Formula & Space group & Method & Static permittivity \\
\hline
CaAl₂O₄ (monocalcium aluminate) & P2₁/m & ML-r²SCANh & 9.7 \\
MgInF5 & P-1 & ML-r²SCAN & 6.19 \\
PdPb₂Br₆ & P2₁/c & ML-r²SCAN and r²SCAN+rVV10 & 24.7 \\
HgNiS2 & I-42d & ML-r²SCAN & 18.4 \\
LaAlO3 & Pnma & ML-r²SCAN & 24.3 \\
InGaWO6 & P-31c & ML-r²SCANh & 25.7 \\
V₂HfCuO₈ & I4̄m2 & ML-r²SCAN & 20.5 \\
Ca3MgTe4 & Fdd2 & ML-r²SCAN+rVV10 & 12.1 \\
WCoTeO₆ & P2₁2₁2 & ML-r²SCAN+U+rVV10 and HSE06 & 16.1 \\
Mg3MnVRh2O10 & P-1 & ML-r²SCAN+U & 19.4 \\
BaNa2PbS4 & P3121 & ML-r²SCAN+rVV10 & 10.4 \\
Ba₄LiB₃N₆ & Im3̄m & ML-r²SCAN & 17.8 \\
NpAg₂Sr₂S₅ & C2/m & ML-HSE & 15.1 \\
Ti₄Tb₄Na₅O₁₆F & I4̄ & ML-r²SCAN & 28.3 \\
Mg₃N₆Te₂ & C2/m & ML-r²SCAN+rVV10 and HSE06 & 14.2 \\
ZnCd₂GeSe₄ & I4̄ & ML-r²SCAN & 15.1 \\